Surrogate-model predictions

cubic ScPt3(111)/3C-Ag(100) interface
functional: surrogate r2SCAN+rVV10
interface separation energy: 2.75 J/m2

Fm-3m CaSe(100) on F-43m VFeSb(100)
functional: surrogate r2SCAN+rVV10
interface separation energy: 1.39 J/m2

t-ZrO2(001)/tetragonal ThOSe(001) interface
functional: surrogate r2SCAN+rVV10
interface separation energy: 0.34 J/m2

cubic HfC(100)/orthorhombic GeS(100) interface
functional: surrogate r2SCAN+rVV10
remark: this method failed a lab check: work of separation
interface separation energy: 0.77 J/m2

cubic C(110)/orthorhombic Si2CN4(100) interface
functional: surrogate r2SCAN+rVV10
interface separation energy: 2.38 J/m2

tetragonal FePd(101)/trigonal BaMg2P2(10-11) interface
functional: surrogate r2SCAN+rVV10
remark: this method failed a lab check: work of separation
interface separation energy: 1.32 J/m2

P-3m1 Ag2F(10-10) on P4/nmm LaOBr(001)
functional: surrogate r2SCAN+rVV10
remark: this method failed a lab check: work of separation
interface separation energy: 0.62 J/m2

R-3m PdCoO2(01-12) on Pm-3m SrMg(110)
functional: surrogate r2SCAN+rVV10
interface separation energy: 2.49 J/m2